Neural-network predictions for possibly hypothetical materials

According to ML-HSE06+SOC, the interface of Al₀.₃₇₅Ga₀.₆₂₅As with Al₀.₁₂₅Ga₀.₈₇₅As₀.₅₆₂₅Sb₀.₄₃₇₅ (substrate: InP(110)) (remark: this method failed a lab check) has a valence band offset Ev(Al₀.₃₇₅Ga₀.₆₂₅As) − Ev(Al₀.₁₂₅Ga₀.₈₇₅As₀.₅₆₂₅Sb₀.₄₃₇₅) of -0.39 eV.
According to ML-DFT-r2SCAN, Cu₂BeSiS₄ (space group Pmn2₁, No. 31) has a CBM effective mass of 0.66 m_0.
At the ML-DFT-r2SCAN level, CdVO4·H2O (space group P21/c) (at 300 K) shows a lattice thermal conductivity without isotope scattering of 2.09 W/(m K).
According to ML-r2SCAN+rVV10 with HSE06 band edges, Cr_Pt in C₄H₆PtS₆ (space group P1, No. 1) (remark: further charges may be stable) has an E(0/+) - E_VBM of 0.25 eV.
According to ML-DFT-r2SCAN, glassy gallium-indium-germanium-sulfur (25 at.% Ga, 5 at.% In, 11 at.% Ge and 59 at.% S) (remark: a learned potential made the glass) has a static dielectric constant ε0 of 11.3.
At the ML-r2SCAN+rVV10 level, RbLaIn₄I₈ (space group I4̄, No. 82) shows a predicted bandgap energy of 2.26 eV.
At the ML-r2SCAN+U+rVV10 level, La₇Ti₄OsO₂₁ (space group P3̄c1, No. 165) shows a bulk modulus K of 163 GPa.
At the ML-DFT-r2SCAN level, K₅Mo₄O₁₄F (space group I4̄2d, No. 122) shows a high-frequency relative permittivity of 2.68.
According to ML-r2SCAN+rVV10, Pb2TiO6 (space group P42/mnm) (remark: without LO-TO splitting) has a highest-frequency Γ mode without LO–TO splitting of 721 cm^-1.
At the ML-r2SCAN+rVV10 level, Cs2CeScSe4 (space group Fmmm) shows a CBM effective mass of 2.55 m_0.
At the ML-DFT-r2SCAN level, AlGaSb₂(110) with a RhGa overlayer shows an interfacial energy per unit area (γ_int) of 0.50 J/m².
According to ML-DFT-r2SCAN, Ti₃Sc on a HfO₂ substrate, with 4.5 O/nm² at the interface (remark: a learned potential made the glass; this method failed a lab check) has an effective workfunction Φ_eff of 3.46 eV.
At the ML-DFT-r2SCAN level, glassy Sn₂₃In₈.₅Al₂.₅La₁.₄O₆₄.₆ (remark: a learned potential made the glass) shows a static dielectric constant ε0 of 15.0.
At the ML-DFT-r2SCAN level, La6In2Ga (space group P-62m) shows a bulk modulus K of 38.7 GPa.
According to ML-r2SCAN with hybrid band edges, Dy₀.₈Nd₀.₂O₁.₂₉N₀.₁₄ deposited on 4H-SiC (remark: a learned potential made the glass; this method failed a lab check; 4f levels left out) has an electron barrier height of -0.12 eV.
At the ML-DFT-r2SCAN level, neutral V_O in LaBiAl₂O₆ (space group P2₁2₁2, No. 18) (O-rich) shows an E_form of 5.24 eV.
According to ML-DFT-r2SCAN, ordered Ge₀.₃₁₂₅Si₀.₆₈₇₅ (space group P1, No. 1) has a mh* of 0.299 m_0.
According to ML-DFT-r2SCAN, amorphous W55Al41Ni4 (remark: a learned potential made the glass) has a mass per unit volume of 12.33 g cm⁻³.
According to ML-DFT-r2SCAN, glassy Si₁₆.₇₅Ti₉.₄₂La₈.₀₃Sr₀.₇O₆₅.₁ (remark: a learned potential made the glass) has a predicted band gap including tail states of 3.39 eV.
At the ML-DFT-r2SCAN level, ZnTcO3 (space group R32) shows a predicted bandgap energy of 1.54 eV.
According to ML-r2SCAN+rVV10 with HSE06 band edges, Os(0001) in contact with orthorhombic perovskite-structured CaTiO₃(001) has an electron barrier height of 0.34 eV.
According to ML-r2SCAN with HSE06 band edges, V_Zn in Ca₂₃ZnSb₈(BO₃)₈ (space group P3, No. 143) (remark: further charges may be stable) has an E(0/+) - E_VBM of 0.09 eV.
According to ML-DFT-r2SCAN, a-SiO₂/TaO_x/a-HfO₂ (remark: a learned potential made the glass; this method failed a lab check; the HfO2 is largely crystalline) has a change in threshold voltage of -0.220 V.
According to ML-DFT-r2SCAN, La₆C₂Te (0001) (space group P3̄1m, No. 162) has an E_surf of 0.51 J/m².